Estimates, from a fitted model

Columns: ML-estimated elastic constant c12 [GPa]; ML-estimated shear modulus [gigapascals]; ML-estimated Youngs modulus [GPa]; ML-estimated bulk modulus B [GPa]
Au3Ge is 115 19.6 57 125
Ca3AsP6 is 30.5 33.4 81 50.0
As2O is 16.3 16.3 39.0 22.7
Y2Mn3F12 is 62 32.8 83 80
Pd0.9977Au0.0023 is 174 45.7 129 191
NbOBr3 is 10.6 9.8 25.4 16.1
Ga2NiAs2Re2O16 is 41.0 30.0 78 51
SmPt2W2C is 159 89 233 241
Sr3KH3Br4 is 16.5 16.3 40.3 28.1
PdNbHf is 127 52 147 158
TeRh4 is 166 64 172 198
Ni0.2Au0.8 (Fm-3m) is 151 36.1 103 173
Si(MoO4)2 is 38.2 35.6 86 39.5